Crystal	Space group	Functional	Predicted smallest direct gap [eV]
BaAl2GeO6	C2/c	ML-r2SCAN	4.42
C11H18F3PO3	P21/m	ML-HSE06	5.40
Zr(GeO3)2	P21/c	ML-HSE06	5.55
Al5H6Ge3(PO4)5	P21	ML-HSE06	5.23